1. HfMnRuAl (F-43m): ML-r2SCAN meta-GGA phonon-limited resistivity at 300 K 61 μΩ cm
2. orthorhombic GaNiLa2 (Amm2, #38): ML-DFT (PBEsol) phonon-limited resistivity at 300 K 144 μΩ cm
3. trigonal GaNb4Ge7C3 (P-3m1, #164): ML-r2SCAN meta-GGA phonon-limited resistivity at 300 K 40 μΩ cm
4. orthorhombic CuCoGa3Na3Ge10 (Pnma, #62): ML-r2SCAN meta-GGA phonon-limited resistivity at 300 K 72 μΩ cm
5. hexagonal BiIn4Sc4S8 (P6_3/mmc, #194): ML-r2SCAN meta-GGA phonon-limited resistivity at 300 K 64 μΩ cm
6. BaCo2As2 (P4/mmm): ML-r2SCAN meta-GGA phonon-limited resistivity at 300 K 33 μΩ cm
7. tetragonal Ir8Pt (I4/mmm, #139): ML-PBEsol with spin–orbit coupling phonon-limited resistivity at 300 K 10 μΩ cm
8. Mn3AgGe12Ru4 (Im-3m): ML-r2SCAN meta-GGA phonon-limited resistivity at 300 K 105 μΩ cm
9. CaEu4O5 (I4/m): ML-r2SCAN meta-GGA phonon-limited resistivity at 300 K 31 μΩ cm
10. AuGeN (Pca21): ML-DFT (PBEsol) phonon-limited resistivity at 300 K 29 μΩ cm
11. orthorhombic Rh9Co9Ta2Sc4 (Fmm2, #42): ML-r2SCAN meta-GGA phonon-limited resistivity at 300 K 46 μΩ cm
12. Sr6Ga8Fe7Co7 (P21/c): ML-r2SCAN meta-GGA phonon-limited resistivity at 300 K 98 μΩ cm
13. rhombohedral Be2ZrThC3 (R-3m, #166): ML-r2SCAN meta-GGA phonon-limited resistivity at 300 K 35 μΩ cm
14. hexagonal SnAgTm (P6_3mc, #186): ML-r2SCAN meta-GGA phonon-limited resistivity at 300 K 27 μΩ cm
15. SrNiBi (F-43m): ML-r2SCAN meta-GGA phonon-limited resistivity at 300 K 48 μΩ cm
16. monoclinic Ag2Ca6P (P2_1/c, #14): ML-r2SCAN meta-GGA phonon-limited resistivity at 300 K 51 μΩ cm
17. Ba3Ir4Mg4 (I-43m): ML-PBEsol with spin–orbit coupling phonon-limited resistivity at 300 K 93 μΩ cm
18. rhombohedral AlZn4Pt (R-3m, #166): ML-r2SCAN meta-GGA phonon-limited resistivity at 300 K 12 μΩ cm
19. ZnNiGePtO4 (P-4m2): ML-r2SCAN meta-GGA phonon-limited resistivity at 300 K 19 μΩ cm
20. tetragonal Ni7B8Mo2Rh (P4mm, #99): ML-r2SCAN meta-GGA phonon-limited resistivity at 300 K 27 μΩ cm
21. hexagonal AlCrTb (P-62m, #189): ML-r2SCAN meta-GGA phonon-limited resistivity at 300 K 95 μΩ cm
22. orthorhombic TiAsS (Immm, #71): ML-r2SCAN meta-GGA phonon-limited resistivity at 300 K 44 μΩ cm
23. orthorhombic Pt2FeZr6 (Fmmm, #69): ML-r2SCAN meta-GGA phonon-limited resistivity at 300 K 53 μΩ cm
24. cubic Ga2Al6Er3 (Im-3m, #229): ML-r2SCAN meta-GGA phonon-limited resistivity at 300 K 35 μΩ cm